Learned estimates of DFT results (not first-principles results):

## zirconium in silver at 600 K
ML-r²SCAN results
intergranular segregation free energy: -0.1 eV

## As in Pd at 600 K
ML-r²SCAN results
intergranular segregation free energy: -0.7 eV

## tin in tungsten at 700 K
ML-r²SCAN results
intergranular segregation free energy: -1.5 eV

## oxygen in aluminum at 450 K
ML-r²SCAN results
intergranular segregation free energy: -0.4 eV